Machine-learning estimates for materials that may not exist.

Task: estimate the ML-r2SCAN+rVV10 result for LiGaTe₂ [I4̄2d] (temperature: 300).
Answer: directionally averaged lattice thermal conductivity κl at 300 K for a monoisotopic composition (Peierls–Boltzmann equation, r2SCAN) 6.1 W m⁻¹ K⁻¹

Task: estimate the ML-r²SCAN result for an isolated Sr impurity in Y [Im3̄m].
Answer: solution enthalpy referenced to the pure solute element 0.86 eV

Task: estimate the ML-r²SCAN result for CaHf₂Se₂ [R3̄m].
Answer: B0 86 GPa

Q: What does ML-r2SCAN+U give for Pb2BiCrO6 [C2/m]?
A: The estimated bandgap energy is 1.01 eV.

Q: What does an ML model of a dielectric-dependent hybrid + spin-orbit coupling give for Sr0.5Ca0.5TiO3/NaTaO3 on Ba0.5Sr0.5Sn0.25Ge0.75O3(001) (remark: this method failed a lab check)?
A: The valence band offset ΔEv (positive if lower in NaTaO₃) is 0.47 eV.

Task: estimate the ML-r2SCAN+rVV10 result for a stack of two ScAgP₂Se₆ monolayers (remark: this method failed a lab check).
Answer: W_sep 0.253 J/m^2

Q: What does ML-r2SCAN+rVV10 with HSE06 band edges give for the P2₁/m Zn₃Mo₂O₉(001)/Pm3̄m CsCl(110) heterojunction?
A: The valence band offset ΔEv (positive if lower in CsCl) is 0.19 eV.

Q: What does ML-r2SCAN+rVV10 with HSE06 band edges give for Cl vacancy in NbTeCl3 [P2/c] (in the growth that favours it most) (remark: further charges may be stable)?
A: The formation energy (EF = Eg/2) is 1.26 eV.

Q: What does ML-r²SCAN give for an isolated Sn impurity in La [Fm3̄m]?
A: The solution enthalpy referenced to the pure solute element is -1.79 eV.

Task: estimate the ML-r2SCAN+rVV10 result for the (201̄) face of CoZn [C2/m].
Answer: WF 4.43 eV

Q: What does ML-r²SCAN give for Li₂TaNbS₄ [P6̄m2]?
A: The estimated bandgap energy is 0.73 eV.

Q: What does ML-r²SCAN give for Sc₃BC₃ [Cmcm]?
A: The shear modulus μ is 70 GPa.

Task: estimate the ML-r2SCAN+rVV10 with HSE06 band edges result for Fm-3m RbF(100) on P4/nmm AcOCl(001).
Answer: valence band offset ΔEv (positive if lower in AcOCl) -0.66 eV

Q: What does ML-r²SCAN give for the a-ZrO₂–Os₃Zr interface (remark: a learned potential made the glass; this method failed a lab check)?
A: The effective work function is 4.09 eV.

Task: estimate the ML-r2SCAN+rVV10 with HSE06 band edges result for a film of P3̄m1 Sb₂Te(0001) on Fm3̄m Li₂S(111) (remark: this method failed a lab check).
Answer: Ec − EF at the interface 3.28 eV

Q: What does ML-r²SCAN give for the (010) face of TiTa₅ [Cmmm]?
A: The WF is 4.75 eV.